1. intermetallic Mg$_{12}$Ga$_8$Ag$_3$Ir$_2$ (space group No. 123): ML-r²SCAN plasma energy 6.35 eV
2. ScHfAsIr (10$\bar{1}$4) (space group No. 160): ML-RPBE RPBE adsorption energy of N -1.16 eV
3. ordered HgSe$_{0.25}$S$_{0.75}$ (space group No. 215): ML-r²SCAN ρ(300 K) 77 micro-ohm cm
4. titanium niobium carbide Ti$_5$NbC$_5$ (space group No. 8): ML-r²SCAN ρ(300 K) 27.1 micro-ohm cm
5. a-Si$_{0.11}$N$_{0.06}$Se$_{0.72}$S$_{0.11}$: an ML model of a learned potential mass density 3.52 g/cc
6. Sb(0001)–bixbyite-structured Sc$_2$O$_3$(110) interface: ML-r2SCAN+rVV10 with HSE06 band edges n-type Schottky barrier height 3.18 eV
7. a-SiPO$_x$N$_y$ (Si:P = 72:28, O:N = 35:65): ML-r2SCAN with HSE06's shift (remark: a learned potential made the glass; this method failed a lab check) predicted Tauc band gap 4.93 eV
8. rubidium strontium yttrium chloride RbSrYCl$_6$ (space group No. 163): ML-r2SCAN+rVV10 ΔE$_f$ -2.67 eV/atom
9. BL CrAgTi$_2$Se$_6$: ML-r2SCAN+rVV10 (remark: this method failed a lab check) work of adhesion 0.331 J/m^2
10. Na$_3$SbTe$_3$ (space group No. 198): ML-r²SCAN hole effective mass 2.98 m0
11. a-Bi$_{0.75}$La$_{0.16}$Al$_{0.09}$O$_{1.5}$: ML-r2SCAN+rVV10 (remark: a learned potential made the glass) ΔE$_f$ -1.84 eV/atom
12. Be$_3$Sb$_7$N$_{65}$ (space group No. 2): ML-r2SCANh (remark: without LO-TO splitting) highest optical phonon frequency at Γ 2433 cm^-1